Machine-learning estimates, not calculations

a PtGe(101)/Fe4N(110) junction was studied in ML-r2SCAN+rVV10, where its work of interfacial separation equals 3.6 J m⁻².
Within ML-r2SCAN+rVV10, Be(0001) on CrB-structured TaB(101) (remark: this method has passed no lab check, and failed one on pairs that react) is found to have a work of separation (WoS) of 3.3 J m⁻².
Within ML-r2SCAN+rVV10, Pm-3m MgAu(111) on Fd-3m LaMg2(111) is found to have a work of interfacial separation of 2.3 J m⁻².
a Co2FeGa(100)/La4Ti3O12(0001) junction was studied in ML-r2SCAN+rVV10 (remark: this method failed a lab check: work of separation), where its work of interfacial separation equals 1.3 J m⁻².
Within ML-r2SCAN+rVV10, P4/mmm Ba2Nb5O9(001) on P63/mmc Co(0001) is found to have a work of interfacial separation of 1.8 J m⁻².
a Sr(10-10)/RuGa2(001) junction was studied in ML-r2SCAN+rVV10 (remark: this method failed a lab check: work of separation), where its work of interfacial separation equals 2 J m⁻².
Within ML-r2SCAN+rVV10, a KZnF3(100)/SnF3(100) junction is found to have a work of interfacial separation of 0.5 J m⁻².
Within ML-r2SCAN+rVV10, a Tm(10-11)/TaB(010) junction is found to have a work of interfacial separation of 3.9 J m⁻².
Within ML-r2SCAN+rVV10, a KErTe2(10-11)/cubic GaN(110) junction is found to have a work of interfacial separation of 0.7 J m⁻².
a cubic TaN(100)/ScN(100) junction was studied in ML-r2SCAN+rVV10 (remark: this method failed a lab check: work of separation), where its work of interfacial separation equals 4.1 J m⁻².
a WSi2(110)/Hf5Al3N(0001) junction was studied in ML-r2SCAN+rVV10, where its work of interfacial separation equals 3.8 J m⁻².
Within ML-r2SCAN+rVV10, a NiAl(110)/Na4OI2(001) junction (remark: this method failed a lab check: work of separation) is found to have a work of interfacial separation of 0.3 J m⁻².
Within ML-r2SCAN+rVV10, a Ti3AlC(111)/Au(110) junction is found to have a work of interfacial separation of 3.7 J m⁻².
a Zr2Ni(101)/SnSe(010) [Cmcm] junction was studied in ML-r2SCAN+rVV10 (remark: this method failed a lab check: work of separation), where its work of interfacial separation equals 2.1 J m⁻².
Within ML-r2SCAN+rVV10, Cmcm TaB(010) on F-43m BeSe(100) (remark: this method failed a lab check: work of separation) is found to have a work of interfacial separation of 2.6 J m⁻².
I4/mmm Pa(110) on P63/mmc PtSn(10-10) was studied in ML-r2SCAN+rVV10, where its work of interfacial separation equals 3.1 J m⁻².